Approximate values: calculated results with some random noise added.

Q: What is the approximate hybrid DFT (HSE06) interface segregation energy E_seg with respect to bulk Ge for interstitial lithium at the interface of Si₀.₅Ge₀.₅ grown on (001)-oriented germanium (incorporated dose: 1.55x10^14 at/cm2) (remark: the alloy is an ordered stand-in)? A: -0.06 eV.
For F on O's site next to a vacancy of N in Si2N2O (Cmc21) (remark: F_O–v_N(0) can rearrange into a lower defect; F_O–v_N can rearrange into a lower defect), the ε(+2/0) − E_v at the approximate PBE0 level of theory is 2.3 eV.
The entry for a complex of tellurium-site chlorine and a zinc vacancy defect in cubic ZnTe (F-43m) records the approximate hybrid DFT (HSE06) binding energy E_b (energy released on pairing) for neutral defects as about 2.52 eV.
The approximate DFT (r2SCAN) E_a for diffusion for Mo migration by the vacancy mechanism in Pt (Fm-3m, fcc, on Pt's site, paired with a vacancy of Pt) is 2.99 eV.
Here the Φ_Bn for the interface between Os and 3C-SiC(110) (remark: this method failed its lab check) is given by approximate r2SCAN with HSE06 band edges as 0.97 eV.
Applied to Sn_Ga or Sn_In at the In₀.₅Ga₀.₅As/InP(001) interface (incorporated dose: 1.43x10^14 at/cm2), approximate DFT (r2SCAN) gives the E_rel (Ga site, In₀.₅Ga₀.₅As interior, main interface site = 0) as about -0.04 eV.
If you need the E_c − ε(+6/+4) for C on O's site next to C on O's site in monoclinic HfO2 (P21/c) (remark: C_O–C_O(+6) may not be converged; C_O–C_O(+4) has rearranged away from the named sites; a level of C_O–C_O may be missing), approximate hybrid DFT (HSE06) gives 3.99 eV.
For the migration barrier for 3D diffusion of nickel-vacancy-assisted migration of nickel-site germanium in cubic Ni (Fm-3m, fcc), approximate DFT (r2SCAN) yields about 1.22 eV.
The E_form(vacancy) obtained with approximate DFT (r2SCAN) for W migration by the vacancy mechanism in Pt (Fm-3m, fcc, on Pt's site, paired with a vacancy of Pt) is 0.45 eV.
The approximate DFT (r2SCAN) E_a for diffusion for nickel-vacancy-assisted migration of nickel-site tin in cubic Ni (Fm-3m, fcc) is about 2.95 eV.
